Approximate values from a learned model:

Within ML-DFT-r2SCAN, the (011̄8) facet of B₆Si (R3̄m, No. 166) (from the bulk band edges) is found to have an ionization energy of 5.6 eV.

Within ML-r2SCAN+rVV10, NbBr4 (C2/m) (at 300 K) is found to have an isotopically pure lattice thermal conductivity of 1.9 W/(m K).

Sr2(BO3)Br (P-3m1) was studied in ML-DFT-HSE06, where its estimated band gap equals 5.2 eV.

BeRu₂O₈ (P31m, No. 157) was studied in ML-r2SCAN+rVV10, where its shear modulus equals 14 GPa.

Within ML-DFT-r2SCAN, TiV₄Mn (C2/m, No. 12) is found to have a formation energy of 0.0 eV/atom.

Within ML-DFT-r2SCAN, a single Ba ↔ Rh site swap in Ba₉Cr₂Mo₁₄Rh₆ (R3̄, No. 148) (charge: 0) is found to have an energy to exchange two nearby atoms of 3.2 eV.

La3Si2PRu4C2 (Pm) was studied in ML-r2SCAN, quasi-harmonic to first order, where its mean linear thermal expansion at 300 K by r2SCAN equals 7 10⁻⁶/K.

Cu₂TiO₅ (P1̄, No. 2) was studied in ML-DFT-r2SCAN, where its estimated band gap equals 0.3 eV.

Within ML-DFT-r2SCAN, Cu in dilute solid solution in fcc gold is found to have a heat of solution from its element of 0.0 eV.

Cs₃Lu(TaO₄)₂ (Pc, No. 7) was studied in ML-DFT-r2SCAN, where its estimated band gap equals 4.5 eV.

Within ML-DFT-r2SCAN, YScPd₂ (P4/mmm, No. 123) is found to have a formation energy of -0.9 eV/atom.

Within ML-r2SCAN+rVV10, C₁₂H₂₅F₃CuN₄ (Cmc2₁, No. 36) is found to have a mean electron effective mass of 27 m_e.